Estimated by a model fitted to DFT

| Crystal | Theory | Remark | Work of separation [J/m²] |
|---|---|---|---|
| Sr₂B₂O₅(001)/InGaSb₂(100) [zincblende (110)] interface | surrogate r²SCAN+rVV10 | - | 0.46 |
| YAlO₃(001) (orthorhombic perovskite type)/K(110) interface | surrogate r²SCAN+rVV10 | this method failed a lab check: a work of adhesion's change between two substrates | 0.57 |
| TaNi₃(010)/Rh(111) interface | surrogate r²SCAN+rVV10 | - | 5.25 |
| Cmc21 Cs2S3(010) on I41/a BaWO4(112) | surrogate r²SCAN+rVV10 | - | 0.51 |
| Nb₃Ge(110)/NbGa₃(112) interface | surrogate r²SCAN+rVV10 | - | 3.64 |
| NbGa₃(101)/Sb(0001) interface | surrogate r²SCAN+rVV10 | - | 1.12 |
| ScPt₃(110)/SiSe₂(110) interface | surrogate r²SCAN+rVV10 | this method failed a lab check: work of separation | 1.35 |
| NaInSe₂(101̄4)/SrAs(101̄0) interface | surrogate r²SCAN+rVV10 | - | 0.95 |
| CoSi₂(111)/GdNbO₄(110) interface | surrogate r²SCAN+rVV10 | this method failed a lab check: work of separation | 0.93 |
| Pm-3m YbHg(111) on Cmcm ZrSi2(010) | surrogate r²SCAN+rVV10 | - | 2.05 |
| Im-3m Li(111) on P63/mmc GaS(0001) | surrogate r²SCAN+rVV10 | this method failed a lab check: work of separation | 0.68 |
| GaSe(0001) (P6₃/mmc)/WS₂(0001) interface | surrogate r²SCAN+rVV10 | - | 0.28 |
| P4132 Ta3Al2C(100) on P63/mmc Co(10-11) | surrogate r²SCAN+rVV10 | - | 4.02 |
| MnAl(001)/Co₂FeAl(110) interface | surrogate r²SCAN+rVV10 | - | 4.18 |
| hexagonal Co(101̄0)/LaInO₃(110) interface | surrogate r²SCAN+rVV10 | this method failed a lab check: work of separation | 1.65 |
| Cu₂HgSiS₄(010)/Cu₂MgSiSe₄(010) interface | surrogate r²SCAN+rVV10 | - | 0.7 |